Estimates for ideal, clean interfaces

Q: What does ML-r²SCAN+rVV10 give for a Fe4N(110)/CoSn2(110) junction?
A: The work per unit area to separate the interface into two free surfaces is 3.55 J/m^2.

Task: estimate the ML-r²SCAN+rVV10 result for a Ti2AlN(0001)/ZnF2(100) junction (remark: this method failed a lab check: work of separation).
Answer: work per unit area to separate the interface into two free surfaces 3.27 J/m^2

Q: What does ML-r²SCAN+rVV10 give for a TiRu(111)/YPt3(111) junction?
A: The work per unit area to separate the interface into two free surfaces is 3.76 J/m^2.

Task: estimate the ML-r²SCAN+rVV10 result for a Fe(110)/Ag2F(01-11) junction.
Answer: work per unit area to separate the interface into two free surfaces 2.44 J/m^2

Task: estimate the ML-r²SCAN+rVV10 result for Fm-3m Pt(110) on Fm-3m YSb(100).
Answer: work per unit area to separate the interface into two free surfaces 3.04 J/m^2

Task: estimate the ML-r²SCAN+rVV10 result for a Ti2N(110)/Rb2O(111) junction (remark: this method failed a lab check: work of separation).
Answer: work per unit area to separate the interface into two free surfaces 0.76 J/m^2

Q: What does ML-r²SCAN+rVV10 give for Pm-3m ScAl3(111) on Fm-3m AcH2(111)?
A: The work per unit area to separate the interface into two free surfaces is 1.43 J/m^2.

Task: estimate the ML-r²SCAN+rVV10 result for a TiAl(101) coating on Fe2P-type Pd2Si(10−11) (remark: this method has passed no lab check, and failed one on pairs that react).
Answer: reversible work per unit area to separate the interface into two free surfaces 3.2 J/m^2

Task: estimate the ML-r²SCAN+rVV10 result for a Pt3Ge(112)/ThNi2(10-11) junction.
Answer: work per unit area to separate the interface into two free surfaces 3.9 J/m^2

Task: estimate the ML-r²SCAN+rVV10 result for a Pt(100)/SrPd2(100) junction.
Answer: work per unit area to separate the interface into two free surfaces 3.58 J/m^2

Task: estimate the ML-r²SCAN+rVV10 result for P-3m1 SrMg2Sb2(0001) on F-43m GaAs(110).
Answer: work per unit area to separate the interface into two free surfaces 0.69 J/m^2

Q: What does ML-r²SCAN+rVV10 give for a tetragonal HfO2(101)/PtS2(0001) junction?
A: The work per unit area to separate the interface into two free surfaces is 0.64 J/m^2.

Task: estimate the ML-r²SCAN+rVV10 result for Fm-3m ZrO2(110) on P2/c Lu2WO6(001).
Answer: work per unit area to separate the interface into two free surfaces 3.17 J/m^2

Q: What does ML-r²SCAN+rVV10 give for an Ir(100)/MoSi2(001) junction?
A: The work per unit area to separate the interface into two free surfaces is 5.25 J/m^2.

Q: What does ML-r²SCAN+rVV10 give for Fm-3m Rh(111) on Im-3m Nb(100)?
A: The work per unit area to separate the interface into two free surfaces is 5.26 J/m^2.

Task: estimate the ML-r²SCAN+rVV10 result for a Ti2O(01-11)/HfGeTe4(010) junction (remark: this method failed a lab check: work of separation).
Answer: work per unit area to separate the interface into two free surfaces 1.26 J/m^2